| Crystal | Symmetry | System | Theory | Remark | Result |
|---|---|---|---|---|---|
| Mg3Al10Fe20Si5O2 | Cmmm | - | ML-r²SCAN, quasi-harmonic to first order | - | mean linear thermal expansion coefficient at room temperature from r2SCAN 10.4 ×10⁻⁶ K⁻¹ |
| I4/mmm Pt2Si(101) on a Cc Cu2SiS3(010) substrate | - | - | ML-r²SCAN+rVV10 | this method failed a lab check | work of separation per unit area 1.29 J/m² |
| P6_3/mmc SrIn2P2(0001)/R-3c TeO3(0001) junction | - | - | ML-r²SCAN+rVV10 with HSE06 band edges | - | valence band offset (SrIn2P2 relative to TeO3) 3.02 eV |
| amorphous Zr–Cu–N (49 at.% Zr, 32 at.% Cu and 19 at.% N) | - | - | ML-r2SCAN meta-GGA | a learned potential made the glass; the modulus is about 15% above a fully relaxed glass's | Young's modulus E 108 GPa |
| 1L BiOBr contacted by PdBi2 | - | - | ML-r²SCAN+rVV10 with HSE06 band edges | this method failed a lab check | Schottky barrier to the conduction band -0.44 eV |
| nickel iron selenide NiFeSe4 | P2_1/c | iron monovacancy (V_Fe) | ML-DD-RSH-CAM | further charges may be stable | (+/0) defect level above the top of the valence band 0.32 eV |
| barium zinc oxysulfide (BaZnOS) | P2_1 | - | ML-HSE06 hybrid DFT | - | predicted E_gap 3.68 eV |
| amorphous silicon bismuth lanthanum oxide (Bi/(Si+Bi+La) = 0.29, La/(Si+Bi+La) = 0.11) | - | - | ML-r²SCAN+rVV10 | a learned potential made the glass | mass density ρm 4.83 g/cm^3 |
| molybdenum platinum phosphide MoPt2P3 | Pmc2_1 | - | ML-r2SCAN meta-GGA | - | B0 195 GPa |
| intermetallic Sr3Ca9Lu3Ni | Cmcm | - | ML-r²SCAN+rVV10 | - | predicted E_gap 0.00 eV |
| Pm-3m ScPd3(111) on an I4/mmm WSi2(101) substrate | - | - | ML-r²SCAN+rVV10 | this method failed a lab check | work of separation per unit area 3.68 J/m² |
| intermetallic NiCoSn4 | I4/mcm | - | ML-r2SCAN meta-GGA | - | free-carrier plasma frequency 3.70 eV |